amorphous Si59Ru41 oxide
functional: ML-DFT-r2SCAN
remark: a learned potential made the glass
predicted bandgap with tail states: 2.7 eV

amorphous Si81Ti10Zn9 oxynitride with 14% N
functional: ML-DFT-HSE06
remark: a learned potential made the glass
predicted bandgap with tail states: 3.6 eV

amorphous As34Si18Ga16Te15Se17
functional: ML-DFT-HSE06
remark: a learned potential made the glass
predicted Eg (without band tails): 1.9 eV

a-Si0.63Sr0.29Y0.08O1.67
functional: ML-DFT-HSE06
remark: a learned potential made the glass
predicted bandgap with tail states: 5.5 eV

amorphous Sb25Ge9Te29Se37
functional: ML-DFT-HSE06
remark: a learned potential made the glass
predicted Eg (without band tails): 1.6 eV

a-Ga0.36Ta0.34Al0.3O1.84
functional: ML-DFT-r2SCAN
remark: a learned potential made the glass
predicted bandgap with tail states: 3.8 eV

a-Te0.75Ge0.14Ga0.11
functional: ML-r2SCAN+D3
remark: a learned potential made the glass
predicted Eg (without band tails): 0.9 eV

a-Se0.37Te0.27Si0.21Ge0.15
functional: ML-r2SCAN+D3
remark: a learned potential made the glass
predicted Eg (without band tails): 1.5 eV